These calculated values have been blurred a little, so none is exact

approximate hybrid DFT (HSE06) predicts that a vacancy of Si next to interstitial F in diamond cubic Si (Fd-3m) has an association energy (positive if bound) for neutral defects of 3.13 eV.
approximate hybrid DFT (HSE06) predicts that the (Cd_Ga–B_Ga) defect complex in wurtzite GaN has an association energy (positive if bound) for Fermi energy at mid-gap of 0.34 eV.
approximate hybrid DFT (HSE06) predicts that the (Mg_Ga–Mg_Ga) defect complex in β-Ga2O3 (C2/m) has an association energy (positive if bound) for Fermi level at the host's own trapped hole's level of 0.09 eV.
approximate hybrid DFT (HSE06) gives the (Zr_Hf–Si_Hf) defect complex in HfO2 (Pca2_1) an association energy (positive if bound) for Fermi energy at the conduction band edge of -0.13 eV.
approximate hybrid DFT (HSE06) gives C on O's site next to Ga on Zr's site in monoclinic ZrO2 (P21/c) an association energy (positive if bound) for neutral defects of 4.03 eV.
approximate hybrid DFT (HSE06) predicts that the (H_i–Al_Si) defect complex in 4H-SiC has an association energy (positive if bound) for Fermi energy at the conduction band edge of -0.44 eV.
approximate hybrid DFT (HSE06) predicts that the (Si_Al–Hf_Al) defect complex in alpha-Al2O3 (R-3c) has an association energy (positive if bound) for (Hf_Al–Si_Al)²⁻ from Hf_Al⁻ + Si_Al⁻ of 2.44 eV.